Approximate values: calculated results with some random noise added.

For the Al0.125Ga0.875As0.5625Sb0.4375–GaSb0.4375As0.5625 heterointerface (substrate: InP(001)), we find the approximate HSE06 + SOC electron barrier from the first layer into the second to be 0.0 eV.
Q: What is the approximate HSE06 + SOC electron barrier from the first layer into the second for the Zn0.5Cd0.5S0.125Se0.125Te0.75–MgTe0.5625S0.4375 heterointerface (substrate: GaSb(001))? A: 0.56 eV.
In the case of the Cd0.9375Zn0.0625Se–Cd0.3125Hg0.6875Se heterointerface (substrate: Zn0.0625Cd0.9375Se(001)), the electron barrier from the first layer into the second from approximate HSE06 + SOC is -0.8 eV.
Modelling the Al0.3125In0.6875P–GaAs heterointerface (substrate: GaAs(001)) with approximate HSE06 + SOC, one finds that the electron barrier from the first layer into the second is about -0.30 eV.
The approximate dielectric-dependent hybrid + SOC electron barrier from the first layer into the second for the SrTi0.25Hf0.75O3–KTaO3 heterointerface (substrate: SrZrO3(001)) (remark: this method failed a lab check: barrier for electrons) is -1.0 eV.
The entry for the Sn0.03125Ge0.96875–Ga0.6875Al0.3125As heterointerface (substrate: Ge(110)) (remark: this method failed a lab check: barrier for electrons) records the approximate HSE06 + SOC electron barrier from the first layer into the second as about 0.35 eV.
Based on approximate HSE06 + SOC, the electron barrier from the first layer into the second for the ZnTe0.25S0.75–Ge heterointerface (substrate: Ge(110)) (remark: this method failed a lab check: barrier for electrons) is estimated at 0.0 eV.
Question: For InAs0.6875Sb0.3125/InAs0.875Sb0.125 on InAs(001) (remark: a layer has next to no gap), what is the electron barrier from the first layer into the second in approximate HSE06 + SOC? Answer: about -0.1 eV.
With exchange and correlation described by approximate HSE06 + SOC, the electron barrier from the first layer into the second for the In0.5Al0.5As0.625Sb0.375–InAs heterointerface (substrate: InAs(001)) is -0.99 eV.
For the CdTe0.1875S0.8125–Al0.125Ga0.875As0.1875Sb0.8125 heterointerface (substrate: In0.75Ga0.25As(110)) (remark: this method failed a lab check: barrier for electrons), approximate HSE06 + SOC gives the electron barrier from the first layer into the second as 0.58 eV.
What does approximate dielectric-dependent hybrid + SOC give for the electron barrier from the first layer into the second of the β-Ga2O3–β-Ga0.75Al1.25O3 heterointerface (substrate: β-Ga2O3(010))? about 1.29 eV.
The approximate HSE06 + SOC electron barrier from the first layer into the second for the In0.75Ga0.25As0.5625Sb0.4375–Al0.875In0.125Sb heterointerface (substrate: GaSb(001)) is about 1.2 eV.
For the InP–InP0.0625As0.9375 heterointerface (substrate: InP(110)), we find the approximate HSE06 + SOC electron barrier from the first layer into the second to be -0.32 eV.
